Properties predicted by machine learning for real and hypothetical materials (not first-principles results).

compound & symmetry & functional & double refraction \\
\hline
sodium barium fluoride (NaBaF$_3$) & Pm-3m & ML-r2SCAN & 0.00 \\
AsVO5 & P212121 & ML-HSE06 & 0.14 \\
RbLu$_3$Cr$_2$O$_8$(OH)$_6$ & R-3m & ML-HSE06 & 0.03 \\
Ba$_6$Sb$_2$PN & P-1 & ML-r2SCAN & 0.11 \\
samarium orthoaluminate & P4/nmm & ML-r2SCAN & 0.03 \\
francium cobalt fluoride (Fr$_3$Co$_2$F$_7$) & C2 & ML-r2SCAN+U and HSE06 & 0.01 \\
strontium palladium oxide (SrPd$_2$O$_5$) & C2 & ML-r2SCAN & 0.71 \\
magnesium zinc selenide (MgZn$_2$Se$_3$) & Imm2 & ML-r2SCAN and r2SCAN+rVV10 & 0.01 \\
barium radium magnesium telluride (BaRa$_2$MgTe$_4$) & Cmcm & ML-HSE06 & 0.04 \\
barium magnesium chromium fluoride (BaMgCrF$_7$) & P2$_1$/c & ML-HSE06 & 0.02 \\
Ca3InN3 & P21/c & ML-HSE06 & 0.08 \\
AlSbO3 & R-3 & ML-PBE0, of the electrons alone, at long wavelengths & 0.15 \\
InAl7N8 & Cm & ML-r2SCANh, of the electrons alone, at long wavelengths & 0.04 \\
KGeSnF7 & Pmna & ML-PBE0, of the electrons alone, at long wavelengths & 0.03 \\
Rb$_3$Ta(Se$_2$)$_4$ & I-42m & ML-r2SCAN & 0.16 \\
LaCu3Se3 & R-3 & ML-r2SCAN, of the electrons alone, at long wavelengths & 0.25 \\